{"compound": "BaHf0.75Ti0.25O3/CaHf0.5Sn0.5O3 on Ba0.5Pb0.5Hf0.25Sn0.75O3(001)", "method": "an ML model of a dielectric-dependent hybrid with spin–orbit coupling", "remark": "this method failed a lab check", "band offset VBM(first layer) − VBM(second layer) [eV]": 0.42}
{"compound": "β-Al0.25In0.25Ga1.5O3/β-Al1.25Ga0.75O3, pseudomorphic on β-Al1.5In0.5O3(−201)", "method": "an ML model of a dielectric-dependent hybrid with spin–orbit coupling", "remark": "this method failed a lab check", "band offset VBM(first layer) − VBM(second layer) [eV]": 0.39}
{"compound": "Y0.5Bi0.5GaO3/KTaO3 on PbZr0.75Sn0.25O3(001)", "method": "an ML model of a dielectric-dependent hybrid with spin–orbit coupling", "remark": "this method failed a lab check", "band offset VBM(first layer) − VBM(second layer) [eV]": 0.59}
{"compound": "AgTaO3/BaHf0.25Ti0.75O3, pseudomorphic on K0.5Ag0.5NbO3(001)", "method": "an ML model of a dielectric-dependent hybrid with spin–orbit coupling", "remark": "this method failed a lab check", "band offset VBM(first layer) − VBM(second layer) [eV]": 0.51}
{"compound": "Na0.5Ag0.5NbO3/YSc0.5Lu0.5O3, pseudomorphic on BaTiO3(001)", "method": "an ML model of a dielectric-dependent hybrid with spin–orbit coupling", "remark": "this method failed a lab check", "band offset VBM(first layer) − VBM(second layer) [eV]": 0.34}
{"compound": "CaSnO3/PbTi0.25Ge0.75O3, pseudomorphic on PrScO3(001)", "method": "an ML model of a dielectric-dependent hybrid with spin–orbit coupling", "remark": "this method failed a lab check", "band offset VBM(first layer) − VBM(second layer) [eV]": -1.65}
{"compound": "β-AlIn0.25Ga0.75O3/β-AlGaO3, pseudomorphic on β-Al0.5Ga1.5O3(−201)", "method": "an ML model of a dielectric-dependent hybrid with spin–orbit coupling", "remark": "this method failed a lab check", "band offset VBM(first layer) − VBM(second layer) [eV]": 0.20}
{"compound": "Ba0.5Sr0.5Zr0.25Hf0.75O3/SrHfO3, pseudomorphic on Ca0.5Pb0.5Zr0.5Hf0.5O3(001)", "method": "an ML model of a dielectric-dependent hybrid with spin–orbit coupling", "remark": "this method failed a lab check", "band offset VBM(first layer) − VBM(second layer) [eV]": 0.02}